1. Na₂Ba₆Si₄O₁₅ (P2₁/c): ML-r2SCAN static dielectric constant 14.2
2. a-SiO₂-CaO-K₂O-TiO₂ (molar ratio 59.3:22.2:5.8:12.7): ML-r2SCAN (remark: a learned potential made the glass) static dielectric constant 7.6
3. Y6MoC7 (R-3): ML-r2SCAN bulk resistivity at room temperature 164 μΩ cm
4. film of rock-salt LiI(100) on orthorhombic Sr₂Nb₂O₇(010): ML-r2SCAN+rVV10 with HSE06 band edges valence band discontinuity ΔEv (positive if higher in LiI) 2.19 eV